# Values estimated by a neural network (not simulated directly)

## Bi14P70Te16 glass
ML-r²SCAN+rVV10 results
remark: a learned potential made the glass
density (d): 4.45 g/cm3

## tetragonal LaRhPdGaIn in #129
ML-r2SCAN results
shear elastic modulus: 22.0 GPa

## orthorhombic Hf3Ti2Cu3 in #71, (101) face
ML-RPBE results
ΔE_ads(OH) at the RPBE level: -2.04 eV

## 39.9Nb2O5–60.1PbO glass (mol%)
ML-r2SCAN results
remark: a learned potential made the glass
total dielectric constant (electronic + ionic): 24.2